Estimates, from a fitted model

Table. ML-estimated energy of formation [eV/atom].
sodium chloride (NaCl<sub>2</sub>) = -1.40
Sr<sub>2</sub>In<sub>2</sub>SiO<sub>7</sub> = -2.73
nickel germanide (Ni<sub>4</sub>Ge<sub>5</sub>) = -0.27
orthorhombic calcium iridium sulfide (Ca<sub>3</sub>Ir<sub>2</sub>S<sub>7</sub>) (Ccce, #68) = -1.32
cesium beryllium hydride (CsBeH<sub>3</sub>) = -0.27
molybdenum oxide (Mo<sub>3</sub>O) = -0.54
La-Co-Sn compound LaCo<sub>3</sub>Sn<sub>9</sub> = -0.25
zinc gallium nitride (Zn<sub>3</sub>Ga<sub>2</sub>N<sub>4</sub>) = -0.40